Surrogate-model predictions

* m-HfO2, Mn_Hf substitutional defect immediately neighbouring Ba occupying one Hf site: estimated HSE06 charge-neutral pair binding energy 1.22 eV
* 4H-SiC in P63mc, first-neighbour pair formed by the Ag-on-Si substitution and B substituting for C: surrogate HSE06 (remark: shallow levels aren't counted) ε(-1/-2) above the valence band maximum 1.61 eV
* rutile TiO2, interstitial Mo with charge +4: surrogate HSE06 migration enthalpy 1.59 eV
* HfZrO4 in Pc, Mg_Hf-Mg_Zr complex, an ordered alloy: surrogate HSE06 (remark: shallow levels aren't counted) ε(-1/-2) above the valence band maximum 1.41 eV
* β-Ga2O3, Si on Ga's site next to interstitial Fe: surrogate HSE06 (remark: shallow levels aren't counted) +3/+2 level below the conduction band minimum 2.37 eV
* hexagonal La2O3, substitutional C on the La sublattice next to In substituting for La: estimated HSE06 (remark: shallow levels aren't counted) E(+3/+2) − E_VBM 0.55 eV
* zinc-blende GaAs, complex of an As_Ga substitution and a missing As atom: ML-predicted HSE06 binding energy (positive if they attract) (As_Ga(+1) + v_As(-1) → As_Ga–v_As(0)) 1.47 eV
* crystalline InGaZnO4, with Ga and Zn ordered in rows, Ta-on-In substitution as a nearest neighbour of the Na-on-Ga substitution: estimated HSE06 binding energy evaluated at mid-gap 1.38 eV
* sinoite (Si2N2O), N on the O sublattice next to the Y-on-Si substitution: ML-estimated HSE06 pair binding energy at total charge +3 2.41 eV
* In2O3, Ta(i) [+1], bixbyite: ML-r2SCAN rate-limiting migration barrier 1.97 eV
* silicon, Mo on Si's site next to interstitial Co: ML-predicted HSE06 (remark: shallow levels aren't counted) E(+1/0) − E_VBM 0.98 eV
* alpha-quartz SiO2 in P3221, nearest-neighbor pair of iron on the silicon site and fluorine replacing an oxygen atom: ML-estimated HSE06 binding energy (positive if they attract) (Fermi level at the valence band's top) -0.11 eV
* wurtzite ZnO, substitutional Si on the Zn sublattice paired with a Fe_i interstitial: ML-predicted HSE06 (remark: shallow levels aren't counted) thermodynamic +4/+3 level above the valence band 0.63 eV
* AlAs, diffusing B interstitials in the 0 charge state, zinc-blende: surrogate HSE06 migration barrier 0.7 eV
* HfSiO4 in I41/amd, N substituting for O immediately neighbouring Cu on the Hf sublattice: estimated HSE06 energy lowering upon pairing, Cu_Hf(-3) + N_O(-1) → Cu_Hf–N_O(-4) -1.15 eV
* wurtzite GaN, nearest-neighbor pair of tantalum in place of one gallium atom and boron replacing a gallium atom: estimated HSE06 complex binding energy, B_Ga(0) + Ta_Ga(+2) → B_Ga–Ta_Ga(+2) 0.24 eV
* cubic CaF2, interstitial K atom in the first coordination shell of P at a site normally held by F: estimated HSE06 binding energy (attraction positive) for P_F(-2) + K_i(+1) → P_F–K_i(-1) 1.56 eV
* rutile GeO2 in P42/mnm, nearest-neighbor pair of substitutional Zn on the Ge sublattice and substitutional La on the Ge sublattice: ML-estimated HSE06 binding energy for E_F pinned at mid-gap -0.34 eV
* cubic BAs in F-43m, vacancy on the As sublattice directly beside a single Mn interstitial: ML-estimated HSE06 binding energy for v_As(-1) + Mn_i(0) → v_As–Mn_i(-1) 2.41 eV
* rock-salt MgO, Be substituting for Mg immediately neighbouring N at a site normally held by O: ML-HSE06 pair binding energy (Be_Mg(0) + N_O(+3) → Be_Mg–N_O(+3)) 2.83 eV
* rutile SnO2, nearest-neighbor pair of a C interstitial and Ga substituting for Sn: estimated HSE06 fixed-charge binding energy (q = +1) 1.81 eV
* LiTaO3 in R3c, migration of interstitial In, rhombohedral, charge +1: estimated r2SCAN rate-limiting migration barrier 1 eV
* wurtzite AlN in P63mc, Mn on Al's site next to Ni on Al's site: surrogate HSE06 binding energy (positive if they attract) (Mn_Al(-1) + Ni_Al(-2) → Mn_Al–Ni_Al(-3)) -0.67 eV
* h-BN in P63/mmc, extra, interstitial Mn atom beside a Ni_B substitution: ML-predicted HSE06 (remark: shallow levels aren't counted) E(-1/-2) − E_VBM 4.89 eV
* zinc-blende InP, As atom occupying an In site next to Zn substituting for In: ML-predicted HSE06 fixed-charge binding energy for As_In(+1) + Zn_In(-1) → As_In–Zn_In(0) 0.33 eV
* β-Si3N4 in P63/m, extra H atom between lattice sites paired with the Li_i defect at nearest-neighbour distance: estimated HSE06 energy lowering upon pairing, H_i(-1) + Li_i(+1) → H_i–Li_i(0) 1.4 eV
* monoclinic ZrO2, Fe interstitial beside N on the O site: estimated HSE06 complex binding energy, N_O(-1) + Fe_i(0) → N_O–Fe_i(-1) 0.22 eV
* zinc-blende ZnSe in F-43m, complex of tantalum in place of one zinc atom and interstitial lithium: ML-estimated HSE06 (remark: shallow levels aren't counted) transition level below conduction band (+1/0) 0.56 eV
* diamond (C), nitrogen at a carbon site next to oxygen at a carbon site: ML-predicted HSE06 (remark: shallow levels aren't counted) 0/-1 transition level relative to the CBM (downward) 1.88 eV
* α-Al2O3, first-neighbour pair formed by a vacancy on the Al sublattice and O at an interstitial site: surrogate HSE06 (remark: shallow levels aren't counted) -1/-2 thermodynamic level (from VBM) 2.41 eV
* zinc-blende ZnTe, Sr_Zn-V_Zn pair with charge -2: surrogate r2SCAN migration barrier 1.67 eV
* wurtzite BeO in P63mc, Ge occupying one Be site immediately neighbouring the C-on-Be substitution: estimated HSE06 (remark: shallow levels aren't counted) +2/0 level relative to the VBM 4.9 eV